According to ML-r2SCAN+rVV10 with HSE06 band edges, P63/mmc Ta2AlC(0001) on I41/a CaMoO4(001) (remark: this method failed a lab check) has an n-type Schottky barrier height of 0.46 eV.
According to ML-r2SCAN+rVV10 with HSE06 band edges, a P-6m2 molybdenum phosphide (10-10)/Fm-3m lanthanum nitride (100) Schottky contact (remark: this method failed a lab check) has an n-type Schottky barrier height of -0.04 eV.
At the ML-r2SCAN+rVV10 with HSE06 band edges level, a P6_3/mmc holmium (10-11)/F-43m gallium phosphide (110) Schottky contact (remark: this method failed a lab check; 4f levels left out) shows an n-type Schottky barrier height of 1.14 eV.
According to ML-r2SCAN+rVV10 with HSE06 band edges, a Pnma Ru4Si3 (001)/Pnma molybdenum trioxide (100) Schottky contact (remark: this method failed a lab check) has an n-type Schottky barrier height of 0.23 eV.
According to ML-r2SCAN+rVV10 with HSE06 band edges, P63/mmc Nb4AlC3(0001) on Pm-3m Ca3PN(110) (remark: this method failed a lab check) has an n-type Schottky barrier height of 1.49 eV.
At the ML-r2SCAN+rVV10 with HSE06 band edges level, P213 RhSi(110) on Fm-3m MgSe(100) (remark: this method failed a lab check) shows an n-type Schottky barrier height of 1.00 eV.
At the ML-r2SCAN+rVV10 with HSE06 band edges level, P63/mcm Mn5Ge3(0001) on F-43m ZnSe(110) (remark: this method failed a lab check) shows an n-type Schottky barrier height of 0.75 eV.
According to ML-r2SCAN+rVV10 with HSE06 band edges, Fm-3m Al(100) on Pm-3m UO3(110) (remark: this method failed a lab check) has an n-type Schottky barrier height of 0.37 eV.
According to ML-r2SCAN+rVV10 with HSE06 band edges, a Fm-3m yttrium dihydride (111)/F-43m aluminum antimonide (111)B Schottky contact, lattice match 3 (remark: this method failed a lab check) has an n-type Schottky barrier height of 0.87 eV.
At the ML-r2SCAN+rVV10 with HSE06 band edges level, P-3m1 Sb2Te(0001) on C2/m As2Te3(100) (remark: this method failed a lab check) shows an n-type Schottky barrier height of 0.15 eV.
According to ML-r2SCAN+rVV10 with HSE06 band edges, a Pmmn ruthenium diboride (100)/R-3m antimony telluride (0001) Schottky contact (remark: this method failed a lab check) has an n-type Schottky barrier height of -0.21 eV.
According to ML-r2SCAN+rVV10 with HSE06 band edges, a Pm-3m ThRh3 (110)/F-43m aluminum arsenide (100) Schottky contact (remark: this method failed a lab check) has an n-type Schottky barrier height of 1.10 eV.
At the ML-r2SCAN+rVV10 with HSE06 band edges level, P4/mmm TiAl(101) on R-3 CaPtF6(12-32) (remark: this method failed a lab check) shows an n-type Schottky barrier height of 1.21 eV.
At the ML-r2SCAN+rVV10 with HSE06 band edges level, a P-6m2 tungsten carbide (10-11)/R3m Sb2TeSe2 (0001) Schottky contact (remark: this method failed a lab check) shows an n-type Schottky barrier height of -0.19 eV.
According to ML-r2SCAN+rVV10 with HSE06 band edges, a P6_3/mmc rhenium (0001)/I4mm BST50 (100) [perovskite (110)] Schottky contact (remark: this method failed a lab check) has an n-type Schottky barrier height of 0.10 eV.
At the ML-r2SCAN+rVV10 with HSE06 band edges level, a Fm-3m copper (110)/I-42d silica (100) Schottky contact (remark: this method failed a lab check) shows an n-type Schottky barrier height of 3.40 eV.